Machine-learning estimates, not calculations

Q: What does ML-estimated r2SCAN+rVV10 give for Fm-3m Al(111) on a R-3 La<sub>4</sub>Ti<sub>3</sub>O<sub>12</sub>(0001) substrate (remark: this method failed a lab check: work of separation)?
A: The interfacial work of separation is 1.1 J/m2.

Q: What does ML-estimated r2SCAN+rVV10 give for R-3m MoB<sub>2</sub>(10-14) on a Pmmn Ag<sub>3</sub>Sn(100) substrate?
A: The interfacial work of separation is 2.18 J/m2.

Task: estimate the ML-estimated r2SCAN+rVV10 result for Pnma TiB(001) on a Pm-3n V<sub>3</sub>Sb(100) substrate.
Answer: interfacial work of separation 4.47 J/m2

Task: estimate the ML-estimated r2SCAN+rVV10 result for Fm-3m ZrB<sub>12</sub>(110) on a P4<sub>2</sub>/mnm RuO<sub>2</sub>(100) substrate.
Answer: interfacial work of separation 4.23 J/m2